compound & space group & system & method & result \\
\hline
orthorhombic Rb$_2$ThTe$_4$ & Pnma & - & ML-r2SCAN+rVV10 & isotope-pure κ$_{ph}$ at room temperature, averaged over directions (BTE, r2SCAN) 0.45 W m⁻¹ K⁻¹ \\
BaGa2O4 & P21/m & - & ML-r2SCAN meta-GGA & isotope-pure κ$_{ph}$ at room temperature, averaged over directions (BTE, r2SCAN) 6.5 W m⁻¹ K⁻¹ \\
monoclinic SiGe$_3$Pb$_3$W$_3$O$_{20}$ & P2$_1$/c & - & ML-r2SCAN meta-GGA & isotope-pure κ$_{ph}$ at room temperature, averaged over directions (BTE, r2SCAN) 1.33 W m⁻¹ K⁻¹ \\
triclinic Nd$_6$Si$_4$S$_{17}$ & P-1 & absolute temperature 300 K & ML-r2SCAN meta-GGA & κ$_L$ (isotopically pure) 0.96 W m⁻¹ K⁻¹ \\